Surrogate-model predictions

With ML-estimated HSE06 hybrid DFT, we obtain for Co at an interstitial site adjacent to As at a substitutional site in diamond cubic Si (space group #227) a pair binding energy for neutral pair from neutral constituents (energy cost of separating the pair) of 0.22 eV.

With surrogate r2SCAN meta-GGA, we obtain for vacancy-assisted diffusion of substitutional W on Ti sites in rock-salt TiC (space group #225) a migration barrier of 5.36 eV.

With ML-HSE06 hybrid DFT, we obtain for a Zn-on-Ce substitution adjacent to a Ta-on-Ce substitution in ceria (CeO<sub>2</sub>) (remark: shallow levels aren't counted) a (2+/3+) CTL above the VBM of 0.36 eV.

Calculations on In on Hf's site next to interstitial Be in monoclinic HfO2 (space group P21/c) with estimated HSE06 hybrid DFT yield a pair binding energy for neutral pair from neutral constituents (energy cost of separating the pair) of 3.81 eV.

Calculations on Cr at an interstitial site adjacent to an As-on-Ti substitution in tetragonal SrTiO<sub>3</sub> (space group #140) with ML-estimated HSE06 hybrid DFT (remark: shallow levels aren't counted) yield a (3+/4+) CTL above the VBM of 1.48 eV.

With ML-HSE06 hybrid DFT, we obtain for B on La's site next to Be on La's site in hexagonal La2O3 (space group P-3m1) (remark: shallow levels aren't counted) a (-/+) CTL below the CBM of 4.03 eV.

Calculations on an Y-on-Ga substitution adjacent to a W-on-Ga substitution in alpha-GaN with estimated HSE06 hybrid DFT yield a pair binding energy for (W<sub>Ga</sub>–Y<sub>Ga</sub>)<sup>2+</sup> from W<sub>Ga</sub><sup>2+</sup> + Y<sub>Ga</sub><sup>0</sup> (energy cost of separating the pair) of 0.17 eV.

With ML-HSE06 hybrid DFT, we obtain for Ag on W's site next to Se on S's site in 2H-WS2 (space group P63/mmc) a pair binding energy for (Ag<sub>W</sub>–Se<sub>S</sub>)<sup>-</sup> from Ag<sub>W</sub><sup>-</sup> + Se<sub>S</sub><sup>0</sup> (energy cost of separating the pair) of 0.1 eV.

Calculations on a W-on-Si substitution adjacent to a Ti-on-C substitution in 4H-SiC with ML-estimated HSE06 hybrid DFT yield a pair binding energy for E<sub>F</sub> = E<sub>v</sub> + E<sub>g</sub>/2 (energy cost of separating the pair) of 1 eV.

With estimated r2SCAN meta-GGA, we obtain for As migration by the vacancy mechanism in C (space group Fd-3m) (diamond-cubic, on C's site, paired with a vacancy of C, charge -1) a migration barrier of 8.48 eV.

Calculations on a Hf-on-Zn substitution adjacent to a Cd-on-Zn substitution in zinc-blende ZnS with ML-HSE06 hybrid DFT yield a pair binding energy for (Cd<sub>Zn</sub>–Hf<sub>Zn</sub>)<sup>+</sup> from Cd<sub>Zn</sub><sup>0</sup> + Hf<sub>Zn</sub><sup>+</sup> (energy cost of separating the pair) of 0.17 eV.

With ML-HSE06 hybrid DFT, we obtain for vanadium at an interstitial site adjacent to a Ti-on-Ga substitution in β-Ga<sub>2</sub>O<sub>3</sub> (remark: shallow levels aren't counted) a (3+/4+) CTL above the VBM of 1.63 eV.

With surrogate r2SCAN meta-GGA, we obtain for Sr<sub>i</sub> migration in zircon-type ZrSiO<sub>4</sub> (space group #141) (2+ charge state) a migration barrier of 0.38 eV.

Calculations on a Se-on-O substitution adjacent to an O-on-Al antisite in theta-Al<sub>2</sub>O<sub>3</sub> with surrogate HSE06 hybrid DFT yield a pair binding energy for (O<sub>Al</sub>–Se<sub>O</sub>)<sup>2-</sup> from O<sub>Al</sub><sup>2-</sup> + Se<sub>O</sub><sup>0</sup> (energy cost of separating the pair) of 2.19 eV.

With surrogate HSE06 hybrid DFT, we obtain for Be at an interstitial site adjacent to a Hf-on-Si antisite in tetragonal HfSiO<sub>4</sub> (space group #141) a pair binding energy for (Hf<sub>Si</sub>–Be<sub>i</sub>)<sup>2-</sup> from Hf<sub>Si</sub><sup>2-</sup> + Be<sub>i</sub><sup>0</sup> (energy cost of separating the pair) of 1.57 eV.

With surrogate HSE06 hybrid DFT, we obtain for a Ca-on-Hf substitution adjacent to an As-on-Hf substitution in monoclinic HfZrO<sub>4</sub> (space group #7) (modeled as an ordered alloy) a pair binding energy for (As<sub>Hf</sub>–Ca<sub>Hf</sub>)<sup>5-</sup> from As<sub>Hf</sub><sup>3-</sup> + Ca<sub>Hf</sub><sup>2-</sup> (energy cost of separating the pair) of -0.53 eV.

Calculations on a Sn-on-W substitution adjacent to a Se-on-W antisite in 2H-WSe<sub>2</sub> (space group #194) with ML-predicted HSE06 hybrid DFT (remark: shallow levels aren't counted) yield a (-/0) CTL above the VBM of 0.29 eV.

With estimated r2SCAN meta-GGA, we obtain for C migration by the interstitial mechanism in ZrO2 (space group P42/nmc) (tetragonal, charge +4) a migration barrier of 1.44 eV.

Calculations on Cr<sub>i</sub> migration in β-Si<sub>3</sub>N<sub>4</sub> (space group #176) (3+ charge state) with ML-estimated r2SCAN meta-GGA yield a migration barrier of 0.48 eV.

With ML-estimated HSE06 hybrid DFT, we obtain for Fe at an interstitial site adjacent to a C-on-N substitution in orthorhombic Si<sub>2</sub>N<sub>2</sub>O (space group #36) a pair binding energy for (C<sub>N</sub>–Fe<sub>i</sub>)<sup>2+</sup> from C<sub>N</sub><sup>0</sup> + Fe<sub>i</sub><sup>2+</sup> (energy cost of separating the pair) of 0.75 eV.

Calculations on La on In's site next to W on In's site in InGaZnO4 (space group P2/m) (an ordered alloy) with ML-predicted HSE06 hybrid DFT (remark: shallow levels aren't counted) yield a (+/2+) CTL above the VBM of 2.63 eV.

With surrogate r2SCAN meta-GGA, we obtain for vacancy-assisted diffusion of substitutional Cl on Zr sites in rock-salt ZrN (space group #225) a migration barrier of 3.15 eV.

Calculations on Sb migration by the interstitial mechanism in ZnTe (space group F-43m) (zinc-blende, charge +1) with ML-predicted HSE06 hybrid DFT yield a migration barrier of 0.64 eV.

Calculations on Fe on Ga's site next to a vacancy of Sb in zinc-blende GaSb (space group F-43m) with ML-estimated HSE06 hybrid DFT yield a pair binding energy for neutral pair from neutral constituents (energy cost of separating the pair) of 1.22 eV.

With ML-estimated HSE06 hybrid DFT, we obtain for Be on Y's site next to interstitial O in cubic Y2O3 (space group Ia-3) a pair binding energy for (Be<sub>Y</sub>–O<sub>i</sub>)<sup>2+</sup> from Be<sub>Y</sub><sup>+</sup> + O<sub>i</sub><sup>+</sup> (energy cost of separating the pair) of 1.31 eV.

With ML-HSE06 hybrid DFT, we obtain for a Si-on-B substitution adjacent to a Sc-on-B substitution in c-BN a pair binding energy for neutral pair from neutral constituents (energy cost of separating the pair) of 0.39 eV.

Calculations on H migration by the interstitial mechanism in In2O3 (space group Ia-3) (bixbyite, charge -1) with ML-estimated r2SCAN meta-GGA yield a migration barrier of 1.46 eV.

With ML-estimated HSE06 hybrid DFT, we obtain for Si on O's site next to interstitial H in wurtzite ZnO (space group P63mc) a pair binding energy for n-type limit, E<sub>F</sub> = E<sub>c</sub> (energy cost of separating the pair) of 0.43 eV.

Calculations on vacancy-assisted diffusion of substitutional I on Ti sites in C54 TiSi<sub>2</sub> (space group #70) with estimated r2SCAN meta-GGA yield a migration barrier of 4.11 eV.

With estimated HSE06 hybrid DFT, we obtain for vanadium at an interstitial site adjacent to a Cd-on-Mg substitution in cubic MgO (space group #225) a pair binding energy for (Cd<sub>Mg</sub>–vanadium<sub>i</sub>)<sup>3+</sup> from Cd<sub>Mg</sub><sup>0</sup> + vanadium<sub>i</sub><sup>3+</sup> (energy cost of separating the pair) of 0.25 eV.

Calculations on S migration by the vacancy mechanism in NiSi (space group Pnma) (orthorhombic, on Ni's site, paired with a vacancy of Ni) with estimated r2SCAN meta-GGA yield a migration barrier of 2.25 eV.

With surrogate r2SCAN meta-GGA, we obtain for Ag migration by the interstitial mechanism in InGaAs2 (space group P-4m2) (ordered zinc-blende, charge +2) a migration barrier of 0.47 eV.